Within ML-HSE06, Zn4Mn3Ba2Se5S4 in No. 82 is found to have a predicted band gap of 2.88 eV. Mg3Cu2PAuCl12 in C2 was studied in ML-HSE06, where its predicted band gap equals 2.66 eV. Within ML-HSE06, manganese hafnium telluride (Mn2HfTe4) in No. 12 is found to have a predicted band gap of 0.24 eV. Within ML-HSE06, potassium scandium gallium sulfide (KSc2GaS5) in No. 194 is found to have a predicted band gap of 2.39 eV.